These calculated values have been blurred a little, so none is exact

According to approximate hybrid DFT (HSE06), the Bi-P pair (Bi_Si–P_Si) in elemental silicon has an association energy (neutral defects, energy released on pairing) of 0.78 eV.

According to approximate hybrid DFT (HSE06), C on Si's site next to interstitial C in 4H-SiC (P63mc) has an association energy ((C_Si–Cᵢ)²⁺ formed from C_Si⁰ + Cᵢ²⁺, energy released on pairing) of 4.01 eV.

At the approximate DFT (r2SCAN) level, He migration by the interstitial mechanism in SiGe (F-43m) (ordered zinc-blende, charge 0) shows a migration barrier in all three dimensions of 0.94 eV.

At the approximate hybrid DFT (HSE06) level, the B-Li pair (B_Be–Li_Be) in bromellite (beryllia) shows an association energy (neutral defects, energy released on pairing) of 7.79 eV.

At the approximate hybrid DFT (HSE06) level, the Be-S pair (Be_Ga–S_As) in gallium(III) arsenide shows an association energy ((Be_Ga–S_As)⁰ formed from Be_Ga⁻ + S_As⁺, energy released on pairing) of 0.54 eV.

At the approximate hybrid DFT (HSE06) level, the vacancy-H pair (V_Cu–Hᵢ) in dicopper oxide (Pn3̄m, cubic) shows an association energy ((V_Cu–Hᵢ)⁰ formed from V_Cu⁻ + Hᵢ⁺, energy released on pairing) of 2.14 eV.

At the approximate hybrid DFT (HSE06) level, the Al-Al pair (Al_La–Al_La) in hexagonal lanthanum(III) oxide (P3̄m1, trigonal) shows an association energy ((Al_La–Al_La)⁰ formed from Al_La⁰ + Al_La⁰, energy released on pairing) of 0.2 eV.

According to approximate hybrid DFT (HSE06), the N-W pair (N_O–W_Hf) in hafnium zirconate (Pc, monoclinic) (an ordered alloy) (remark: a level of N_O–W_Hf may be missing) has a (+/0) defect level above the top of the valence band of 3.74 eV.

According to approximate DFT (r2SCAN), Na migration by the vacancy mechanism in ZnS (F-43m) (zinc-blende, on Zn's site, paired with a vacancy of Zn, charge -3) (remark: The guest and the vacancy have formal charges of one sign, so they may repel, and be kept together only by the definition; In r2SCAN a form with the empty site further from the guest, or the host further rearranged, lies up to 0.3 eV below the lowest compact form; The r2SCAN search in 216 sites also met a path whose top is at only about 0.9 eV) has a migration barrier in all three dimensions of 1.7 eV.

According to approximate hybrid DFT (HSE06), the La-Nb pair (La_Zr–Nb_Zr) in monoclinic zirconium oxide has a (0/-) defect level above the top of the valence band of 4.11 eV.

At the approximate hybrid DFT (HSE06) level, the Sc-Ti pair (Sc_Hf–Ti_Hf) in polar orthorhombic hafnium dioxide (Pca2₁, orthorhombic) (remark: the host may rearrange around Sc_Hf–Ti_Hf(+1); the host may rearrange around Sc_Hf–Ti_Hf(+2)) shows a (2+/+) defect level above the top of the valence band of 0.57 eV.

According to approximate hybrid DFT (HSE06), the Al-C pair (Al_B–C_B) in h-boron nitride has an association energy (neutral defects, energy released on pairing) of -0.26 eV.

According to approximate hybrid DFT (HSE06), the Si-vacancy pair (Si_Al–V_Al) in corundum (aluminium oxide) (remark: Si_Al–v_Al(+2) can rearrange into a lower defect; the host may rearrange around Si_Al–v_Al(+2); Si_Al–v_Al can rearrange into a lower defect) has a (2+/+) defect level above the top of the valence band of 0.81 eV.

At the approximate DFT (r2SCAN) level, Pd migration by the interstitial mechanism in Si3N4 (P63/m) (β-phase, charge 0) shows a migration barrier along [0 0 1] of 0.14 eV.

According to approximate hybrid DFT (HSE06), the Al-N pair (Al_Si–N_O) in zircon-type ZrSiO₄ has an association energy ((Al_Si–N_O)⁻ formed from Al_Si⁻ + N_O⁰, energy released on pairing) of -0.51 eV.

According to approximate DFT (r2SCAN), Pt interstitial migration in silicon dioxide (P3₂21, trigonal) (α-quartz, neutral) has a migration barrier along [0 0 1] of 0.46 eV.